crystal  space group  method  result
Br7 Mg2 Rb1 Ti1  Cmm2  ML-r2SCAN+U+rVV10 and HSE06  electronic permittivity 3.15
(101)-oriented Al4 Nb2 Sc1 surface  I4/mmm  ML-r2SCAN  work function 4.54 eV